# Values estimated by a neural network for real and hypothetical materials

La₀.₅Y₀.₅GaO₃–AgSbO₃ heterointerface, pseudomorphic on KTa₀.₅Sb₀.₅O₃(001) / an ML model of a dielectric-dependent hybrid + SOC (remark: this method failed a lab check) / valence band discontinuity ΔEv (positive if higher in the first layer): -0.78 eV
SrSnO₃–AgTaO₃ heterointerface, pseudomorphic on CaTiO₃(001) / an ML model of a dielectric-dependent hybrid + SOC (remark: this method failed a lab check) / valence band discontinuity ΔEv (positive if higher in the first layer): -1.49 eV
YInO₃–Ba₀.₅Sr₀.₅Zr₀.₇₅Hf₀.₂₅O₃ heterointerface, pseudomorphic on Sr₀.₅Ca₀.₅Zr₀.₇₅Ti₀.₂₅O₃(001) / an ML model of a dielectric-dependent hybrid + SOC (remark: this method failed a lab check) / valence band discontinuity ΔEv (positive if higher in the first layer): 0.65 eV
β-Al₁.₂₅In₀.₂₅Ga₀.₅O₃–β-(Al₀.₁₂₅Ga₀.₈₇₅)₂O₃ heterointerface, pseudomorphic on β-In₀.₂₅Ga₁.₇₅O₃(2̄01) / an ML model of a dielectric-dependent hybrid + SOC (remark: this method failed a lab check) / valence band discontinuity ΔEv (positive if higher in the first layer): -0.14 eV
Ba₀.₅Ca₀.₅SnO₃–PbTiO₃ heterointerface, pseudomorphic on LaGaO₃(001) / an ML model of a dielectric-dependent hybrid + SOC (remark: this method failed a lab check) / valence band discontinuity ΔEv (positive if higher in the first layer): -1.91 eV
K₀.₅Na₀.₅NbO₃–Ba₀.₅Sr₀.₅Hf₀.₂₅Ti₀.₇₅O₃ heterointerface, pseudomorphic on SrTiO₃(001) / an ML model of a dielectric-dependent hybrid + SOC (remark: this method failed a lab check) / valence band discontinuity ΔEv (positive if higher in the first layer): -0.10 eV
β-(Al₀.₇₅Ga₀.₂₅)₂O₃–β-Al₁.₂₅In₀.₅Ga₀.₂₅O₃ heterointerface, pseudomorphic on β-AlIn₀.₂₅Ga₀.₇₅O₃(2̄01) / an ML model of a dielectric-dependent hybrid + SOC (remark: this method failed a lab check) / valence band discontinuity ΔEv (positive if higher in the first layer): -0.50 eV
β-Ga₂O₃–β-(Al₀.₇₅In₀.₂₅)₂O₃ heterointerface, pseudomorphic on β-Al₀.₅Ga₁.₅O₃(2̄01) / an ML model of a dielectric-dependent hybrid + SOC (remark: this method failed a lab check) / valence band discontinuity ΔEv (positive if higher in the first layer): 0.01 eV
CaZr0.75Hf0.25O3/KTa0.5Nb0.5O3 on KTa0.5Nb0.5O3(001) / an ML model of a dielectric-dependent hybrid + SOC (remark: this method failed a lab check) / valence band discontinuity ΔEv (positive if higher in the first layer): -0.34 eV
Ba₀.₅Ca₀.₅TiO₃–SrHfO₃ heterointerface, pseudomorphic on BaTiO₃(001) / an ML model of a dielectric-dependent hybrid + SOC (remark: this method failed a lab check) / valence band discontinuity ΔEv (positive if higher in the first layer): 0.77 eV
La₀.₅Y₀.₅Al₀.₇₅In₀.₂₅O₃–NaNbO₃ heterointerface, pseudomorphic on GdScO₃(001) / an ML model of a dielectric-dependent hybrid + SOC (remark: this method failed a lab check) / valence band discontinuity ΔEv (positive if higher in the first layer): -0.24 eV
AgTa₀.₅Nb₀.₅O₃–PbGeO₃ heterointerface, pseudomorphic on CaTiO₃(001) / an ML model of a dielectric-dependent hybrid + SOC (remark: this method failed a lab check) / valence band discontinuity ΔEv (positive if higher in the first layer): 0.07 eV